# Estimates from a network trained on simulations (not simulated directly)

formula  symmetry  case  theory  remark  result
AlGeNSr<sub>2</sub>(0 0 1) surface  #11  from the bulk band edges  ML-r2SCAN+rVV10  -  ionization potential (IP) 1.96 eV
melt-quenched amorphous Ta<sub>0.72</sub>Si<sub>0.2</sub>Te<sub>0.08</sub>O<sub>2.36</sub>  -  -  ML-r2SCAN+rVV10  a learned potential made the glass  mass density (ρ) 6.29 g/cc